Estimates, from a fitted model

ML-estimated bandgap [eV]:
B4SnSe7 (Pc) is 2.35
Pb4SeI6 is 2.09
Ag5KSe3 (No. 136) is 0.78
Na0.92K0.08ReO4 is 4.17
W6Cr2Tm3Na3S21 is 0.96
Sr0.5Pb0.5Se is 1.47
Cs1.98Rb0.02KGdCl6 is 5.87
SrTe3Zr is 0.41
H1.84Zn0.16 is 9.05
NaIn3P2S10 is 2.88
TaCsGeS5 is 1.86
SrScSi4N7 is 4.58
N0.9Sb0.1 (No. 166) is 3.80
Al3BVO9 is 4.06
RbLaGeSe2.8O1.2 is 2.80
MgSmNaSe3 is 2.80
Al4InAgTe8 is 1.41
PbTe0.82Se0.18 is 0.24
Cs2AgIn0.3Sb0.7Br6 is 2.19
Gd3Y0.85Er0.15Fe4O12 is 2.13
AlCr4AgS8 is 1.62
K0.1Li2.9N is 2.16
Tb2Se3 (terbium sesquiselenide) is 1.77
K2Tb2Sb2Se9 is 1.39